Surrogate-model predictions

zinc-blende GaAs, nearest-neighbor pair of substitutional Na on the Ga sublattice and Ga replacing an As atom | surrogate HSE06 | reaction energy gain for Ga_As(+1) + Na_Ga(0) + h⁺ → Ga_As–Na_Ga(+2): 1.58 eV
rock-salt MgO, Al_Mg-Zr_Mg pair | estimated HSE06 | binding energy, neutral complex from neutral partners: 0.38 eV
c-In2O3, nearest-neighbour pair of Sc substituting for In and an extra O atom between lattice sites | surrogate HSE06 | association energy for Sc_In(0) + O_i(+1) → Sc_In–O_i(+1): 0.54 eV
silicon, interstitial Cl next to interstitial Mn | estimated HSE06 (remark: shallow levels aren't counted) | ε(+2/+1) referenced to the valence band edge: 0.51 eV